Values estimated by a neural network for possibly hypothetical materials (not calculations):

- Ca3 Cd1 Ge4 O12 in Imma, orthorhombic: ML-r2SCAN meta-GGA mean lattice thermal conductivity with one isotope of each element at 300 K by the Boltzmann equation in r2SCAN 5 W/(m K)
- Al9 Bi2 Ca1 Sb7 Te1 in R3m, rhombohedral: ML-r2SCAN meta-GGA mean lattice thermal conductivity with one isotope of each element at 300 K by the Boltzmann equation in r2SCAN 14 W/(m K)
- Rb2Si3Te4Se2 in P212121: ML-r2SCAN meta-GGA mean lattice thermal conductivity with one isotope of each element at 300 K by the Boltzmann equation in r2SCAN 0.24 W/(m K)
- CsTlCu2P4S12 in Pnma, at 300 K: ML-r2SCAN meta-GGA isotopically pure lattice thermal conductivity 0.4 W/(m K)
- Ge2 O9 Sn1 Sr3 in P-3m1, trigonal, at 300 kelvin: ML-r2SCAN meta-GGA isotopically pure lattice thermal conductivity 6 W/(m K)
- Al2 Mn1 O6 Sn1 in R3, rhombohedral, at 300 kelvin: ML-r2SCAN+U isotopically pure lattice thermal conductivity 12 W/(m K)
- BaMoO4 in Cmcm, at 300 K: ML-r2SCAN meta-GGA isotopically pure lattice thermal conductivity 1.8 W/(m K)
- Al1 Bi2 K2 Li1 in Ibam, orthorhombic, temperature: 300: ML-r2SCAN+rVV10 mean lattice thermal conductivity with one isotope of each element at 300 K by the Boltzmann equation in r2SCAN 2.0 W/(m K)
- K5 La1 Li4 Sb4 in P2/c, monoclinic, at 300 kelvin: ML-r2SCAN meta-GGA isotopically pure lattice thermal conductivity 0.9 W/(m K)
- Cl1 Ga1 Mg1 O1 S1 in P-3m1, trigonal, temperature: 300: ML-r2SCAN meta-GGA mean lattice thermal conductivity with one isotope of each element at 300 K by the Boltzmann equation in r2SCAN 13 W/(m K)
- Cu2PbSeS2 in Cmc21, at 300 K: ML-r2SCAN meta-GGA isotopically pure lattice thermal conductivity 2.9 W/(m K)
- Cs3Rb3SiPd3C6 in P1, temperature: 300: ML-r2SCAN meta-GGA mean lattice thermal conductivity with one isotope of each element at 300 K by the Boltzmann equation in r2SCAN 1.5 W/(m K)
- In2 Mo1 O6 in P4_2/mnm, tetragonal, at 300 kelvin: ML-r2SCAN meta-GGA isotopically pure lattice thermal conductivity 8 W/(m K)
- BeZn3Cd6O10 in P21, at 300 K: ML-r2SCAN meta-GGA isotopically pure lattice thermal conductivity 5 W/(m K)
- AgMg2AlS4 in Pmn21, temperature: 300: ML-r2SCAN+rVV10 mean lattice thermal conductivity with one isotope of each element at 300 K by the Boltzmann equation in r2SCAN 2.7 W/(m K)
- Hf1 O24 Sr4 Ti7 in C2, monoclinic: ML-r2SCAN meta-GGA mean lattice thermal conductivity with one isotope of each element at 300 K by the Boltzmann equation in r2SCAN 2.4 W/(m K)
- N3 P1 Ti1 in C2/c, monoclinic, at 300 kelvin: ML-r2SCAN meta-GGA isotopically pure lattice thermal conductivity 12 W/(m K)
- Ca6 N3 P3 S4 in R-3, rhombohedral, at 300 kelvin: ML-r2SCAN+rVV10 isotopically pure lattice thermal conductivity 3 W/(m K)
- Ca4 O3 S1 in I-42m, tetragonal, at 300 kelvin: ML-r2SCAN meta-GGA isotopically pure lattice thermal conductivity 12 W/(m K)
- NaAlSb4 in Pnma, temperature: 300: ML-r2SCAN+rVV10 mean lattice thermal conductivity with one isotope of each element at 300 K by the Boltzmann equation in r2SCAN 0.9 W/(m K)
- Fe3 Ge1 In4 O12 Zn1 in P-1, triclinic, at 300 kelvin: ML-r2SCAN+U isotopically pure lattice thermal conductivity 6 W/(m K)
- Ga2 S5 Si1 in P4_2/m, tetragonal, at 300 kelvin: ML-r2SCAN meta-GGA isotopically pure lattice thermal conductivity 5 W/(m K)
- Al1 Li1 Mg1 Se3 in Cc, monoclinic, temperature: 300: ML-r2SCAN meta-GGA mean lattice thermal conductivity with one isotope of each element at 300 K by the Boltzmann equation in r2SCAN 9 W/(m K)
- Mg3NF3 in Pm-3m: ML-r2SCAN meta-GGA mean lattice thermal conductivity with one isotope of each element at 300 K by the Boltzmann equation in r2SCAN 20 W/(m K)